Estimates from a network trained on simulations for real and hypothetical materials (not simulated directly).

CoAl2O4(100)/InP(100) interface, coincidence cell 2 by ML-r2SCAN+rVV10 => shortest distance across 2.06 Å
monoclinic O7PTaTi (Pc) by ML-r2SCAN shifted to the HSE06 gap => efficiency of an ideal solar cell 0.5 μm thick by direct absorption 0.0 %
triclinic C16H11MnN4O3 (P-1) by ML-r2SCAN+rVV10 shifted to the HSE06 gap => onset of direct absorption at 1 per μm 3.57 eV
monoclinic AlAsSeZn (Cc) by ML-r2SCAN+rVV10 and r2SCAN => hole Frohlich coupling 0.49
La5Y2Ga7O21 (R3) by ML-r²SCAN => universal anisotropy index 0.174
Mn3InF9 (Cm) by ML-r2SCAN+U => predicted least direct gap slope with log volume 1.12 eV
monoclinic BiMnO (P21/c) by ML-r²SCAN => magnetisation 0.043 T
monoclinic Br4NiRb2 (C2) by ML-r2SCAN+U+rVV10 => hole mass (along c) 4.5 m_e